Estimated by a model fitted to DFT

Im-3m Na(110) on Pm-3m PrHg(110) | surrogate r2SCAN+rVV10 | work of separation: 0.86 J/m²
Fd-3m PrPt2(110) on P6/mmm NbB2(0001) | surrogate r2SCAN+rVV10 | work of separation: 4.26 J/m²
YbHg (100)/cubic C (100) junction | surrogate r2SCAN+rVV10 (remark: this method failed a lab check: work of separation) | work of separation: 3.43 J/m²
VN (100)/MgO (100) junction | surrogate r2SCAN+rVV10 (remark: this method failed a lab check: work of separation) | work of separation: 2.34 J/m²